These calculated values have been blurred a little, so none is exact

Q: What does approximate HSE give for S on O's site next to interstitial Li in monoclinic HfO2 [P21/c] (remark: S_O–Li_i(+5) may not be converged; a level of S_O–Li_i may be missing)?
A: The transition level (5+/3+) above Ev is 1.7 eV.

Task: estimate the approximate HSE result for B on N's site next to Mg on B's site in h-BN [P63/mmc].
Answer: double donor level (2+/+) above Ev 2.41 eV

Task: estimate the approximate HSE result for C on O's site in rutile SnO2 [P42/mnm] (remark: C_O(+6) may not be converged; C_O(+4) may not be converged; the host may rearrange around C_O(+4); the host may rearrange around C_O(+6)).
Answer: transition level (6+/4+) above Ev 1.14 eV

Task: estimate the approximate HSE result for a missing Hf atom in HfSiO₄ [I4₁/amd] (remark: v_Hf(-4) may not be converged).
Answer: transition level (2-/4-) above Ev 2.26 eV

Q: What does approximate HSE give for an oxygen divacancy in corundum (Al₂O₃)?
A: The transition level (4+/2+) above Ev is 2.64 eV.

Task: estimate the approximate HSE result for Al on Ga's site next to a vacancy of Ga in wurtzite GaN [P63mc].
Answer: donor level (+/0) above Ev 0.72 eV

Task: estimate the approximate HSE result for the complex formed by Cl replacing O and C replacing O in monoclinic ZrO₂ (remark: a level of C_O–Cl_O may be missing).
Answer: transition level (4+/3+) above Ev 2.38 eV

Task: estimate the approximate HSE result for Al on Si's site next to Ga on Si's site in alpha-quartz SiO2 [P3221] (remark: the host may rearrange around Al_Si–Ga_Si(+1)).
Answer: donor level (+/0) above Ev 0.09 eV